Approximate values: calculated results with some random noise added.

Evaluating the ideal work of separation (unrelaxed) for the Au (110)/single-layer α-In2Se3 (octahedral In down) contact with approximate r2SCAN+rVV10 gives about 1.4 J m-2.
With approximate r2SCAN+rVV10, the ideal work of separation (unrelaxed) for the NbS2/single-layer ZrNCl contact is 0.03 J m-2.
If approximate r2SCAN is used for crystalline Hf3ZrN4 on amorphous HfO2 (remark: a learned potential made the glass), the resulting work of separation W_sep without relaxation is about 2.46 J m-2.
Evaluating the work of separation W_sep without relaxation for the HfO2/OsPt interface (remark: a learned potential made the glass) with approximate r2SCAN gives 1.9 J m-2.
For the ideal work of separation (unrelaxed) of monolayer MoSSe (S side down) on PtTe, approximate r2SCAN+rVV10 yields about 0.2 J m-2.
Approximate r2SCAN puts the work of separation W_sep without relaxation for the Al2O3/crystalline Au3W interface, interfacial oxygen 2 nm⁻² (remark: a learned potential made the glass) at about 1.48 J m-2.
The approximate r2SCAN value of the work of separation W_sep without relaxation for the HfO2/crystalline Ti3Mg interface, interfacial oxygen 2 nm⁻² (remark: a learned potential made the glass) is about 3.3 J m-2.
For the ideal work of separation (unrelaxed) of the W (100)/single-layer BiOBr contact, approximate r2SCAN+rVV10 yields about 1.19 J m-2.
When the HfO2/largely disordered HfRu interface, interfacial oxygen 7 nm⁻² (remark: a learned potential made the glass) is treated with approximate r2SCAN, the work of separation W_sep without relaxation is 4.04 J m-2.
We consider the Al2O3/Cd3Nb interface (remark: a learned potential made the glass), for which the approximate r2SCAN work of separation W_sep without relaxation is about 0.33 J m-2.
Property: ideal work of separation (unrelaxed); system: the Pd (110)/single-layer arsenene contact (remark: the sheet didn't stay whole); approximate r2SCAN+rVV10 value: 3.3 J m-2.
Using approximate r2SCAN, we find that the work of separation W_sep without relaxation for the ZrO2/crystalline HfMoN2 interface, interfacial oxygen 2 nm⁻² (remark: a learned potential made the glass) is 3.99 J m-2.
For Nb3Sb on amorphous ZrO2 (remark: a learned potential made the glass), the approximate r2SCAN work of separation W_sep without relaxation is 1.2 J m-2.
The approximate r2SCAN+rVV10 ideal work of separation (unrelaxed) for the TiSe2/single-layer h-BN contact is 0.29 J m-2.
The ideal work of separation (unrelaxed) that approximate r2SCAN+rVV10 assigns to monolayer SnS on PdTe2 is about 0.7 J m-2.
